Neural-network predictions for real and hypothetical materials.

* tetragonal Al2SiSe(110) surface [No. 122]: ML-r2SCAN N adsorption energy (r2SCAN) -0.42 eV
* La2Al2B9 [I4/mmm], (411) surface: ML-r2SCAN γ_surf 1.59 J m-2
* rock-salt NbN(100)/rhombohedral LaAlO3(10-14) Schottky contact: ML-r2SCAN+rVV10 with HSE06 band edges (remark: this method failed a lab check) Schottky barrier to the conduction band 0.92 eV
* (Tb,Nd)O_x-inserted amorphous SiO2/HfO2 (inserted cations: 75% Tb, 25% Nd): ML-r2SCAN (remark: a learned potential made the glass; this method failed a lab check; the HfO2 is largely crystalline) ΔV_th -0.461 V
* C24H44Cu2O10 [P-1]: ML-r2SCAN+rVV10 shear modulus G 6.5 GPa
* hexagonal Al7Ga3NiAg2 [No. 187]: ML-r2SCAN plasma energy ħω_p 5.95 eV
* cubic CuLa(110) surface [No. 221]: an ML model of the study of adsorption in HSE06 (starting from r2SCAN+rVV10's structures) energy of adsorption of CO from the Heyd–Scuseria–Ernzerhof (HSE06) functional -1.69 eV
* orthorhombic Mg14CoAlO16 [No. 47], Mg vacancy (V_Mg) diffusion, ion charge: 2, path: the easiest: ML-HSE06 on a learned potential's paths migration barrier E_m 1.91 eV
* Pd3In2Bi2 [R-3m]: ML-r2SCAN+rVV10 B_0 86 GPa
* hexagonal TiAs(0001) surface [No. 194]: ML-RPBE RPBE adsorption energy of H -0.73 eV
* Cmcm CaSO4(010) on I-42d CuBS2(101): ML-r2SCAN+rVV10 with HSE06 band edges valence band lineup (CaSO4 measured from CuBS2) -3.52 eV
* KTaO3/LaScO3 interface on SrTiO3(001): an ML model of a dielectric-dependent hybrid with spin–orbit coupling (remark: this method failed a lab check) valence band lineup (KTaO3 measured from LaScO3) -0.29 eV
* RbHgF3 [Pm-3m]: ML-r2SCAN (remark: without LO-TO splitting) highest-frequency Γ mode without LO–TO splitting 370 1/cm
* In0.8125Al0.1875As0.6875P0.3125/In0.4375Al0.5625As0.4375P0.5625 interface on InAs0.5P0.5(001): ML-HSE06 with spin–orbit coupling (remark: this method failed a lab check) conduction band lineup (In0.4375Al0.5625As0.4375P0.5625 measured from In0.8125Al0.1875As0.6875P0.3125) 0.47 eV
* monoclinic TlAc(SeO4)2 [No. 12]: ML-r2SCAN predicted VBM–CBM gap 4.41 eV
* amorphous Se66Mg17Ga17 oxide: ML-r2SCAN+rVV10 (remark: a learned potential made the glass) elastic modulus (E) 45.8 GPa
* Zr3P [Pnma]: ML-r2SCAN shear modulus G 65 GPa
* monoclinic Tl4NpS4 [No. 12]: ML-HSE06 predicted VBM–CBM gap 1.61 eV
* (Ce,Dy)O_x-inserted amorphous SiO2/HfO2 (inserted cations: 50% Ce, 50% Dy): ML-r2SCAN (remark: a learned potential made the glass; this method failed a lab check; the HfO2 is largely crystalline) ΔV_th -0.445 V
* GaSb0.375As0.625/AlSb interface on In0.75Al0.25As(001): ML-HSE06 with spin–orbit coupling (remark: this method failed a lab check) conduction band lineup (AlSb measured from GaAs0.625Sb0.375) 0.70 eV
* 60Al2O3-40Ga2O3 glass (mol%): ML-r2SCAN+rVV10 (remark: a learned potential made the glass) density (d) 4.02 g/cm3
* In0.8125Ga0.1875As0.5625P0.4375/Al0.0625Ga0.9375As0.4375Sb0.5625 on InAs(001): ML-HSE06 with spin–orbit coupling (remark: this method failed a lab check) valence band lineup (In0.8125Ga0.1875As0.5625P0.4375 measured from Al0.0625Ga0.9375As0.4375Sb0.5625) -0.47 eV
* KNbO3/KSb0.5Ta0.5O3 interface on SrZr0.5Sn0.5O3(001): an ML model of a dielectric-dependent hybrid with spin–orbit coupling (remark: this method failed a lab check) valence band lineup (KNbO3 measured from KTa0.5Sb0.5O3) 0.53 eV
* KTb2CuS4 [Cmcm], (010) surface: ML-r2SCAN+rVV10 (remark: 4f levels left out) ionization potential 2.71 eV